Estimates for ideal, clean interfaces

surrogate r2SCAN+rVV10 predicts that GaAs(100) grown on PbI2(0001) has a work per unit area to separate the interface into two free surfaces of 0.24 J m⁻².

surrogate r2SCAN+rVV10 predicts that ScPt3(100) grown on CsH(100) (remark: this method failed a lab check: work of separation) has a work per unit area to separate the interface into two free surfaces of 1.62 J m⁻².

surrogate r2SCAN+rVV10 gives F-43m YPtSb(100) on I4/mcm CsN3(101) a work per unit area to separate the interface into two free surfaces of 0.82 J m⁻².

surrogate r2SCAN+rVV10 gives HfC(100) grown on YB6(110) a work per unit area to separate the interface into two free surfaces of 2.64 J m⁻².

surrogate r2SCAN+rVV10 gives P-31c Ti3O(0001) on P42/mnm CoGa3(111) a work per unit area to separate the interface into two free surfaces of 3.78 J m⁻².

surrogate r2SCAN+rVV10 gives SrH2(100) grown on KrF2(101) a work per unit area to separate the interface into two free surfaces of 5.24 J m⁻².

surrogate r2SCAN+rVV10 gives Ti5Si3(10-11) grown on RbLuSe2(0001) (remark: this method failed a lab check: work of separation) a work per unit area to separate the interface into two free surfaces of 0.45 J m⁻².

surrogate r2SCAN+rVV10 predicts that ZrSi(010) grown on Ru5Si3(010) has a work per unit area to separate the interface into two free surfaces of 3.96 J m⁻².

surrogate r2SCAN+rVV10 predicts that P-6m2 TaN(10-10) on Pbcm CaNb2O4(100) (remark: this method failed a lab check: work of separation) has a work per unit area to separate the interface into two free surfaces of 2.16 J m⁻².

surrogate r2SCAN+rVV10 predicts that 4H SiC(0001)B grown on ScCl3(0001) has a work per unit area to separate the interface into two free surfaces of 0.33 J m⁻².

surrogate r2SCAN+rVV10 gives CuAu3(111) grown on TmIn3(111) a work per unit area to separate the interface into two free surfaces of 2.18 J m⁻².

surrogate r2SCAN+rVV10 predicts that P4/mmm FePt(001) on I-42m Cu2CdSiTe4(103) (remark: this method failed a lab check: work of separation) has a work per unit area to separate the interface into two free surfaces of 2.59 J m⁻².

surrogate r2SCAN+rVV10 predicts that BaNb4O6(001) grown on NiSb(10-11) has a work per unit area to separate the interface into two free surfaces of 1.5 J m⁻².

surrogate r2SCAN+rVV10 gives ZrTe2(0001) grown on V2AlC(0001) a work per unit area to separate the interface into two free surfaces of 1.91 J m⁻².

surrogate r2SCAN+rVV10 predicts that HgIn(01-12) grown on β-W(110) has a work per unit area to separate the interface into two free surfaces of 2.86 J m⁻².

surrogate r2SCAN+rVV10 predicts that CuAl2(101) grown on Hf3Si2(111) has a work per unit area to separate the interface into two free surfaces of 3.19 J m⁻².

surrogate r2SCAN+rVV10 gives Fm-3m Rh2P(111) on R-3m Ti5Al2C3(0001) a work per unit area to separate the interface into two free surfaces of 4.61 J m⁻².

surrogate r2SCAN+rVV10 gives InTe(100) grown on PbBrF(001) (remark: this method failed a lab check: work of separation) a work per unit area to separate the interface into two free surfaces of 0.39 J m⁻².

surrogate r2SCAN+rVV10 predicts that Pm-3n W(100) on P41212 SiO2(001) (remark: this method failed a lab check: work of separation) has a work per unit area to separate the interface into two free surfaces of 3.15 J m⁻².

surrogate r2SCAN+rVV10 gives AlB2(10-11) grown on PdCoO2(01-12) a work per unit area to separate the interface into two free surfaces of 2.33 J m⁻².

surrogate r2SCAN+rVV10 gives the Ni(001)/Zr-terminated CaZrO3(010) interface (remark: this method failed a lab check: a work of adhesion's change between two substrates) a reversible work per unit area to separate the interface into two free surfaces of 1.85 J m⁻².

surrogate r2SCAN+rVV10 gives HoRh(110) grown on Pd(111) a work per unit area to separate the interface into two free surfaces of 3.84 J m⁻².

surrogate r2SCAN+rVV10 predicts that AgCuS(010) grown on AlP(110) has a work per unit area to separate the interface into two free surfaces of 1.18 J m⁻².

surrogate r2SCAN+rVV10 gives K(110) grown on Y2C(0001) a work per unit area to separate the interface into two free surfaces of 0.66 J m⁻².